Estimates from a network trained on simulations for real and hypothetical materials (not calculations):

ML-r2SCAN and HSE06 gives Ca8Mn7Si17O48 [No. 1] an electronic contribution to the dielectric constant of 2.90.
ML-DFT (r2SCAN) predicts that BaF2 [No. 62] has an electronic contribution to the dielectric constant of 2.47.
ML-DFT (r2SCAN) gives LaSbO3 [No. 148] an ε∞ (r2SCAN) of 3.97.
ML-hybrid DFT (HSE06) predicts that ordered Ba0.5Sr0.5HF3 [No. 15] has an electronic contribution to the dielectric constant of 2.04.
ML-r2SCAN+U and HSE06 predicts that MgMn2W2S6O3 [No. 88] has an electronic contribution to the dielectric constant of 5.69.
ML-hybrid DFT (HSE06) gives Ba3GeO4 [Pmn21] an electronic contribution to the dielectric constant of 3.88.
ML-DFT (r2SCAN) gives Ba2ScNbO6 [No. 12] an electronic contribution to the dielectric constant of 4.75.